Ba3CaLa12Ni3Rh (C2/m); ML-DFT (r2SCAN); plasma energy ħω_p: 1.68 eV
Zn0.1875Cd0.8125Se/GaAs0.9375Sb0.0625 on GaAs(001); ML-HSE06+SOC (remark: this method failed a lab check); VBO (Zn0.1875Cd0.8125Se − GaAs0.9375Sb0.0625): -0.75 eV
tetragonal CdTlKBr4 (P4122); ML-r2SCAN+rVV10; formation energy: -1.26 eV atom⁻¹
amorphous 92.5TiO2·7.5Bi2O3; ML-r2SCAN+rVV10 (remark: a learned potential made the glass); mass density (ρ): 4.82 g/cm³
monoclinic PdMg3La (P21/m), (10-2) surface; ML-DFT (r2SCAN); work function Φ: 3.18 eV
Cm AlGa3N4(010) [wurtzite (11-20)] on I4mm BaSrTi2O6(100) [perovskite (110)]; ML-r2SCAN+rVV10 with HSE06 band edges; VBO (AlGa3N4 − BaSrTi2O6): 1.39 eV
rhombohedral NiLiF6 (R-3), temp. 300 K; ML-r2SCAN+U; lattice thermal conductivity κ_pure of isotopically pure material: 3.06 W/(m K)
BiRh4O8 (Imm2), (111) surface; ML-DFT (r2SCAN); E_surf: 1.04 J/m^2
trigonal Sn2Sb2Te4S (P-3m1); ML-DFT (r2SCAN); estimated band gap: 0.32 eV
FrPdIO6 (P312), O migration by the interstitial mechanism, path: the easiest; ML-HSE06 on a learned potential's paths; barrier height for migration: 1.32 eV
Cu(111) on NaF(001) (rock salt structure); ML-r2SCAN+rVV10 (remark: this method failed a lab check); interfacial work of separation: 0.37 J/m^2
monoclinic Mg7F16 (Cc); ML-r2SCAN+rVV10 (remark: without LO-TO splitting); top zone-centre optical mode: 607 1/cm
rhombohedral VBi2AgO6 (R3); ML-DFT (r2SCAN); mh: 2.95 m_e
monoclinic C14H8NiN8 (C2/c); ML-hybrid DFT (HSE06); estimated band gap: 3.90 eV
Ti69Ge28As3 metallic glass; ML-DFT (r2SCAN) (remark: a learned potential made the glass); static relative permittivity: 17.8
1L-WSe2 supported on indium (001); ML-r2SCAN+rVV10 with HSE06 band edges (remark: this method failed a lab check); Ec − EF at the interface: 0.67 eV